crystal & symmetry & system & functional & remark & result \\
\hline
monoclinic MoTe$_2$(001)/Po(100) interface & - & - & ML-r²SCAN+rVV10 & this method failed a lab check & work of separation 0.35 J/m² \\
Ag2ScInO4 & P-3m1 & Cl on O's site & ML-r²SCAN with HSE06 band edges & further charges may be stable & transition level above valence band (+1/0) 2.11 eV \\
AgCs$_4$F$_5$ & R-3m, no. 166 & - & ML-r²SCAN, quasi-harmonic to first order & - & mean linear thermal expansion at 300 K by r2SCAN 31.8 10⁻⁶/K \\
MgNi5Pt42 & P-3m1 & (0001) surface & an ML model of the study of adsorption in HSE06 (starting from r²SCAN's structures) & - & adsorption energy of N by HSE06 0.90 eV \\